# Neural-network predictions for possibly hypothetical materials (not simulated directly)

## film of Pd5B2 (100) [C2/c] on YScO3 (110) [Pnma]
ML-r2SCAN+rVV10 with HSE06 band edges results
remark: this method failed a lab check
Ec − EF at the interface: 3.2 eV

## CdS0.3125Se0.5625Te0.125/Hg0.0625Zn0.9375Te on CdSe0.75Te0.25(110)
ML-HSE06 with spin–orbit coupling results
remark: this method failed a lab check
valence band step from the second layer to the first layer: -0.7 eV

## NdCd (110) [Pm-3m]/PbSe (110) [Fm-3m] stack
ML-r2SCAN+rVV10 results
remark: this method failed a lab check
interface separation energy: 1.6 J/m²

## orthorhombic Co8Ni2Rh intermetallic (space group Fmm2)
ML-DFT (r2SCAN) results
direction-averaged coefficient of linear thermal expansion (CLTE) at room temperature: 11 10⁻⁶/K

## PuNpIn2Pb2Cl12 (space group P-31c), at 300 K
ML-r2SCAN+U results
isotopically pure lattice thermal conductivity: 0.4 W/m·K

## monoclinic magnesium gold aluminum oxide Mg2AuAlO4 (space group P2/m)
ML-DFT (r2SCAN) results
high-frequency dielectric constant: 5.0

## Fm-3m Ir2P(100) on I-4 Hg2GeSe4(001)
ML-r2SCAN+rVV10 with HSE06 band edges results
remark: this method failed a lab check
Ec − EF at the interface: 0.1 eV

## triclinic SrTi3V2(PO4)6 (space group P-1)
ML-r2SCAN+U results
average electron effective mass: 31 m0

## monolayer Bi2Te3 on Ta(110)
ML-r2SCAN+rVV10 results
work of separation without relaxation: 3.8 J/m²

## monoclinic sodium strontium vanadium sulfide NaSrVS4 (space group P2_1/m)
ML-r2SCAN+rVV10 results
E_f: -1.5 eV/atom

## monoclinic Bi2Hg3S2Cl8 (space group C2/m)
ML-hybrid DFT (HSE06) results
predicted energy band gap: 3.7 eV

## AuIn2/GaAs (110) contact
ML-r2SCAN with HSE06 band edges results
remark: this method failed a lab check
Ec − EF at the interface: 0.8 eV

## cubic tin cobalt tungsten oxide Sn2CoWO6 (space group Fm-3m), (111) surface plane, from the bulk band edges
ML-r2SCAN+U results
ionization potential (IP): 5.4 eV

## monoclinic potassium yttrium scandium selenide K3Y2ScSe6 (space group C2/m)
ML-r2SCAN+rVV10 results
effective mass of a hole (m*h): 0.7 m0

## CoAl (110)/KCl (001)
ML-r2SCAN+rVV10 results
remark: this method failed a lab check
work of interfacial separation per unit area: 0.3 J/m²

## triclinic MgFeVMo3O14 (space group P1)
ML-r2SCAN+U results
remark: without LO-TO splitting
maximum zone-center phonon frequency (no LO-TO splitting): 1027 1/cm

## melt-quenched amorphous Hf20.2Mg18.2La1.2O60.4
ML-r2SCAN+rVV10 results
remark: a learned potential made the glass
formation energy per atom (E_form): -3.4 eV/atom

## LiAl3Cr2Rh2 (space group Cm)
ML-DFT (r2SCAN) results
E_f: -0.5 eV/atom

## a-Ge0.6Ba0.4O1.6 in contact with GaN
ML-r2SCAN with hybrid band edges results
remark: a learned potential made the glass; this method failed a lab check
conduction band step from the semiconductor to the insulator: 1.3 eV

## rhombohedral zirconium molybdenum carbide ZrMoC2 (space group R3m), (11-20) surface plane
ML-DFT (r2SCAN) results
surface formation energy: 3.0 J/m²

## monoclinic iron niobium selenide Fe2NbSe3 (space group P2_1/m)
ML-hybrid DFT (HSE06) results
predicted energy band gap: 0.0 eV

## La12Al5Co4Si15 (space group R32), (0001) surface
ML-DFT-LDA results
work function Φ: 3.4 eV

## tetragonal Al5As4P (space group I-4m2)
ML-r2SCAN+rVV10 results
shear modulus μ: 45 GPa

## hexagonal K2Mn2AgAsCl10 (space group P6_3/mmc)
ML-r2SCAN+U+rVV10 results
effective mass of a hole (m*h): 4 m0